Machine-learning estimates, not calculations

surrogate HSE06 predicts that an Y–Fe defect pair (Y(Si)–Fe(i)) in zircon-type ZrSiO4 (remark: shallow levels aren't counted) has a donor ionization energy (+/0) of 3.52 eV.
ML-estimated HSE06 gives a Bi–Mo defect pair (Bi(Si)–Mo(Si)) in Si a complex binding energy for Bi(Si)^+ + Mo(Si)^+ ⇌ (Bi(Si)-Mo(Si))^2+ (positive means attraction) of -0.2 eV.
estimated HSE06 predicts that Al on Hf's site next to Re on Hf's site in HfO2 (Pca21) (remark: shallow levels aren't counted) has an acceptor ionization energy (0/−) of 4.11 eV.
estimated HSE06 predicts that a Ca–Sc defect pair (Ca(B)–Sc(B)) in BN (F-43m, No. 216) has a complex binding energy for Fermi energy at the conduction band edge (positive means attraction) of 0.07 eV.
surrogate HSE06 predicts that an Au–Mn defect pair (Au(Si)–Mn(i)) in 4H-SiC (P63mc, No. 186) (remark: shallow levels aren't counted) has an E(+/0) - E_VBM of 0.91 eV.
ML-estimated HSE06 predicts that a C–Be defect pair (C(O)–Be(i)) in A-La2O3 has a complex binding energy for C(O)^2- + Be(i)^2+ ⇌ (C(O)-Be(i))^0 (positive means attraction) of 1.89 eV.
surrogate HSE06 predicts that a Pd–Se defect pair (Pd(Ge)–Se(Ge)) in Ge has a complex binding energy for neutral pair from neutral constituents (positive means attraction) of 2.1 eV.
surrogate HSE06 predicts that a Ge–N defect pair (Ge(Ga)–N(i)) in beta-Ga2O3 (C2/m, No. 12) has a complex binding energy for Fermi energy at the conduction band edge (positive means attraction) of 0.63 eV.
ML-HSE06 predicts that a Ba–Ca defect pair (Ba(B)–Ca(B)) in cubic BAs has a complex binding energy for Ba(B)^+ + Ca(B)^- ⇌ (Ba(B)-Ca(B))^0 (positive means attraction) of 1 eV.
surrogate r2SCAN gives vacancy-mediated C diffusion on the Se sublattice in ZnSe (q=0) a migration barrier of 1.95 eV.
ML-HSE06 predicts that an Al–Re defect pair (Al(Zr)–Re(Hf)) in ordered Hf0.5Zr0.5O2 (Pc, No. 7) (an ordered alloy) (remark: shallow levels aren't counted) has an E(+/0) - E_VBM of 2.93 eV.
surrogate r2SCAN predicts that diffusion of interstitial Ta in ordered zinc-blende Si0.5Ge0.5 (F-43m, No. 216) (q=-1) has a migration barrier of 2.04 eV.
ML-predicted HSE06 predicts that a Li–vacancy defect pair (Li(Al)–v(Al)) in AlN has a complex binding energy for neutral pair from neutral constituents (positive means attraction) of 1.26 eV.
surrogate HSE06 gives a Cd–Ga defect pair (Cd(In)–Ga(In)) in bixbyite In2O3 a complex binding energy for Cd(In)^+ + Ga(In)^0 ⇌ (Cd(In)-Ga(In))^+ (positive means attraction) of 0.23 eV.
ML-estimated HSE06 predicts that a Ba–F defect pair (Ba(W)–F(Se)) in 2H-WSe2 has a complex binding energy for Ba(W)^2- + F(Se)^0 ⇌ (Ba(W)-F(Se))^2- (positive means attraction) of 2.18 eV.
ML-estimated HSE06 gives a vacancy of Ga next to interstitial vanadium (V, which isn't a vacancy) in wurtzite GaN (P63mc) a complex binding energy for v(Ga)^0 + vanadium(i)^2+ ⇌ (v(Ga)-vanadium(i))^2+ (positive means attraction) of 4.41 eV.
estimated HSE06 predicts that a Cl–O defect pair (Cl(O)–O(i)) in rhombohedral AlLaO3 (R-3c, No. 167) has a complex binding energy for Cl(O)^2+ + O(i)^2+ ⇌ (Cl(O)-O(i))^4+ (positive means attraction) of 0 eV.
surrogate HSE06 gives As on Ga's site next to interstitial Cr in zinc-blende GaAs (F-43m) a complex binding energy for As(Ga)^0 + Cr(i)^0 ⇌ (As(Ga)-Cr(i))^0 (positive means attraction) of 0.91 eV.
estimated HSE06 gives Ge on Y's site next to In on Y's site in cubic Y2O3 (Ia-3) a complex binding energy for Ge(Y)^+ + In(Y)^+ ⇌ (Ge(Y)-In(Y))^2+ (positive means attraction) of 0.34 eV.
surrogate HSE06 predicts that a B–I defect pair (B(Ga)–I(P)) in GaP has a complex binding energy for B(Ga)^0 + I(P)^0 ⇌ (B(Ga)-I(P))^0 (positive means attraction) of 0.59 eV.
estimated HSE06 predicts that a Fe–vacancy defect pair (Fe(Al)–v(Al)) in corundum (Al2O3) has a complex binding energy for Fermi energy at the valence band edge (positive means attraction) of -0.82 eV.
ML-estimated HSE06 gives diffusion of interstitial Be in rutile GeO2 (P42/mnm, No. 136) (q=+2) a migration barrier of 0.64 eV.
ML-predicted r2SCAN gives diffusion of interstitial Br in wurtzite BeO (P63mc, No. 186) (q=+3) a migration barrier of 2.52 eV.
ML-predicted HSE06 gives S on As's site next to interstitial Co in zinc-blende AlAs (F-43m) (remark: shallow levels aren't counted) an E(2+/+) - E_VBM of 1.44 eV.
ML-r2SCAN gives Se migration by the vacancy mechanism in NiSi (Pnma) (orthorhombic, on Si's site, paired with a vacancy of Si) a migration barrier of 1.78 eV.
ML-estimated HSE06 gives a B–Nb defect pair (B(Zr)–Nb(Zr)) in m-ZrO2 (remark: shallow levels aren't counted) an E(2−/3−) - E_VBM of 5.14 eV.
ML-estimated HSE06 gives O on C's site next to Ru on C's site in C (Fd-3m) a complex binding energy for Fermi energy at mid-gap (positive means attraction) of 4.66 eV.
ML-predicted HSE06 predicts that Mg on Si's site next to Mo on Si's site in HfSiO4 (I41/amd) has a complex binding energy for Mg(Si)^2- + Mo(Si)^- ⇌ (Mg(Si)-Mo(Si))^3- (positive means attraction) of -0.51 eV.
ML-predicted r2SCAN predicts that As migration by the interstitial mechanism in SnO2 (P42/mnm) (rutile, charge -1) has a migration barrier of 0.89 eV.
ML-HSE06 gives an Al–Zn defect pair (Al(Si)–Zn(Si)) in alpha-quartz SiO2 (P3221, No. 154) (remark: shallow levels aren't counted) an acceptor ionization energy (0/−) of 1.7 eV.
estimated r2SCAN gives Pt migration by the vacancy mechanism in Ni (Fm-3m) (fcc, on Ni's site, paired with a vacancy of Ni) a migration barrier of 1.42 eV.
ML-predicted HSE06 gives a Si–Cr defect pair (Si(O)–Cr(i)) in ZnGaInO4 (P2/m, No. 10) (an ordered alloy) a complex binding energy for Si(O)^2- + Cr(i)^+ ⇌ (Si(O)-Cr(i))^- (positive means attraction) of 1.78 eV.